Estimates for ideal, clean interfaces

{"compound": "hexagonal SrAg5(11-21) deposited on cubic HoTl(110)", "method": "ML-r2SCAN+rVV10", "interfacial work of separation [J m⁻²]": 1.8}
{"compound": "orthorhombic MoO3(100) deposited on tetragonal LaCuOSe(100)", "method": "ML-r2SCAN+rVV10", "interfacial work of separation [J m⁻²]": 0.7}
{"compound": "monoclinic TaSb2(001) deposited on tetragonal Pt2Si(101)", "method": "ML-r2SCAN+rVV10", "interfacial work of separation [J m⁻²]": 3}
{"compound": "CsCl-type PrMg(110) deposited on cubic SrHg(110)", "method": "ML-r2SCAN+rVV10", "interfacial work of separation [J m⁻²]": 1.6}
{"compound": "trigonal Ta2C(01-11) deposited on orthorhombic Sn2S3(101)", "method": "ML-r2SCAN+rVV10", "remark": "this method failed a lab check: work of separation", "interfacial work of separation [J m⁻²]": 1.6}
{"compound": "tetragonal ZrSiSe(001) deposited on orthorhombic CuSe2(001)", "method": "ML-r2SCAN+rVV10", "interfacial work of separation [J m⁻²]": 0.3}
{"compound": "tetragonal TaO2(101) deposited on tetragonal Ti3Ge(101)", "method": "ML-r2SCAN+rVV10", "interfacial work of separation [J m⁻²]": 3.1}
{"compound": "Ce(001) on HfO2(101) (tetragonal zirconia structure)", "method": "ML-r2SCAN+rVV10", "remark": "this method failed a lab check: a work of adhesion's change between two substrates", "interfacial work of separation [J m⁻²]": 1.9}